Calculated results with some random noise added

monoclinic zirconia in P21/c, C_O-N_O by approximate DFT-HSE06 (remark: a level of C_O–N_O may be missing) → (+/2+) double donor level above the valence band 2.86 eV
carbon (C) in Fd-3m, Sn_C-C_i by approximate DFT-HSE06 (remark: Sn_C–C_i(+2) may not be converged; Sn_C–C_i(+1) may not be converged; at or just beyond a band edge in HSE06) → (+/2+) double donor level above the valence band -0.11 eV